Learned estimates of DFT results for real and hypothetical materials (not first-principles results):

| Compound | Theory | Remark | Ideal work of separation (W_sep) [J/m²] |
|---|---|---|---|
| Pnnm FeAs2(010) on P42/mnm MnF2(100) | ML-r2SCAN+rVV10 | this method failed a lab check | 0.67 |